# Learned estimates of DFT results (not first-principles results)

ML-r²SCAN gives the (010) facet of tantalum carbide (Ta2C) (No. 60) an E_vac − EF of 3.8 eV.